Estimates, from a fitted model

For each compound: ML-estimated formation enthalpy [eV/atom]; ML-estimated volume modulus [gigapascals]
H4O10SiTe2: -1.45, 53
Al2Mn2O7 (Fd-3m, cubic): -2.56, 240
BPt4: -0.13, 260
EuHO: -2.14, 56
Cl3F6Tb: -1.99, 16
Mg0.7Cd0.3I2: -1.10, 19
Ti0.01Zr0.99B2: -1.08, 240
K3GdWCl10: -2.00, 20
AuBr4Cs: -0.88, 11
ScI3: -1.40, 14
Ba2O4Sr: -2.66, 73
MnRh2: -0.23, 180
Br4Mo: -0.68, 14
Dy2O7Pt2: -2.24, 220
I7Nb3: -0.61, 22
Br4CdRb2: -1.67, 14
Cu2Zr: -0.17, 120
Ti4Sn: -0.30, 110
As2O7Sn2 (P-1, triclinic): -1.64, 36
Cs2SO3: -1.94, 23
SrLa2O4: -3.52, 90
Fe2O7Si2: -2.46, 130
SrGe4.7N0.3: -0.26, 59
CoN3: 0.52, 110
MgH6WO7: -1.60, 45
Al0.114In0.982Ni0.828Au0.076: -0.27, 110
Au2Ge: 0.00, 120
C2Cr2Na2O7: -1.96, 66
La3Sb5Tb2: -1.31, 61
FeSi3: -0.24, 150
BiP: -0.02, 44